Estimated by a model fitted to DFT

Formula  Method  Remark  Interface separation energy [J/m2]
trigonal Ta2N(0001) on cubic Ta(111)  ML-predicted r2SCAN+rVV10  -  4.7
cubic Ti3AlC(110) on monoclinic XeF4(10-2)  ML-predicted r2SCAN+rVV10  this method failed a lab check: work of separation  9.7
orthorhombic Cu3Al(100) on cubic TiTc(100)  ML-predicted r2SCAN+rVV10  -  3.6
cubic NiMnSb(100) on cubic CaF2(110)  ML-predicted r2SCAN+rVV10  this method failed a lab check: work of separation  0.7
tetragonal MoSi2(001) on tetragonal Ba3SiO5(001)  ML-predicted r2SCAN+rVV10  this method failed a lab check: work of separation  1.5
orthorhombic CuSe2(010) on cubic Bi2Ir2O7(110)  ML-predicted r2SCAN+rVV10  -  1.4
orthorhombic NiSi(011) on tetragonal K2PdCl4(111)  ML-predicted r2SCAN+rVV10  this method failed a lab check: work of separation  1.3
hexagonal NiAs(10-10) on triclinic In4Sn3O12(001)  ML-predicted r2SCAN+rVV10  this method failed a lab check: work of separation  0.9
hexagonal Mo2GaC(0001) on cubic VIr3(110)  ML-predicted r2SCAN+rVV10  -  6
orthorhombic ScGe2(021) on cubic BeTe(110)  ML-predicted r2SCAN+rVV10  this method failed a lab check: work of separation  1.1
orthorhombic Ni3B(010) on cubic PdCu3(111)  ML-predicted r2SCAN+rVV10  -  4
Fm-3m Fe3Si(110) on P-3m1 Ni2In3(01-11)  ML-predicted r2SCAN+rVV10  -  2.4
Fm-3m ZrC(100) on Pm-3m FeNi3(100)  ML-predicted r2SCAN+rVV10  -  3.2
P-3m1 CaMg2Bi2(0001) on Fm-3m NaBr(110)  ML-predicted r2SCAN+rVV10  -  0.4
monoclinic NbTe2(20-1) on rhombohedral Sb(0001)  ML-predicted r2SCAN+rVV10  -  0.3
tetragonal Sr2TiO4(001) on rhombohedral La4Ti3O12(10-14)  ML-predicted r2SCAN+rVV10  -  1